ML-RPBE predicts that the (110) surface of V12WN3 in P-1 has an E_ads of CO (RPBE) of -2.53 eV.
ML-r²SCAN gives a VNbN2(10-14) slab in R-3m, No. 166 an adsorption energy E_ads of O at the r2SCAN level of -0.90 eV.
ML-RPBE predicts that the (001) surface of NaCo2Se2 in I4/mmm has an Ead of O using RPBE of 1.48 eV.
ML-RPBE predicts that the (010) surface of Na4Li2TiGe2Se9 in Pna21 has an Ead of C using RPBE of 4.61 eV.
ML-RPBE predicts that a Ti3MoN5(11-22) slab in P-6m2, No. 187 has an Ead of N using RPBE of -0.11 eV.
an ML model of the study of adsorption in HSE06+D4 (starting from r2SCAN's structures) predicts that a BeCa(O2)2(310) slab in C2/m, No. 12 has an adsorption energy of fluorine from HSE06 with the D4 dispersion correction of 0.57 eV.
ML-r²SCAN predicts that the (11-1) surface of V5O8 in C2/m has an adsorption energy E_ads of H at the r2SCAN level of 0.00 eV.
ML-r²SCAN gives a Ho3Sb(110) slab in P42/n, No. 86 an adsorption energy E_ads of H at the r2SCAN level of -1.13 eV.
ML-r²SCAN predicts that a HfV3Ga2C2(10-10) slab in P3m1, No. 156 has an adsorption energy E_ads of O at the r2SCAN level of -1.90 eV.
ML-r²SCAN predicts that an InB3As4(001) slab in I-42m, No. 121 has an adsorption energy E_ads of Cl at the r2SCAN level of -1.10 eV.
an ML model of the study of adsorption in HSE06 (starting from r2SCAN's structures) gives a Sr6SnZrO2(110) slab in Fm-3m, No. 225 an E_ads of CO (HSE06) of -1.74 eV.
ML-RPBE predicts that a PdNi2Si2(011) slab in Pnma, No. 62 has an Ead of S using RPBE of -0.96 eV.